Crystal & Method & Remark & Energy of formation [eV per atom] \\
\hline
amorphous 85.7GeO2·10.3Y2O3·4B2O3 & ML-r²SCAN+rVV10 & a learned potential made the glass & -2.12 \\
amorphous Ta96Si4 oxide & ML-r²SCAN+rVV10 & a learned potential made the glass & -3.02 \\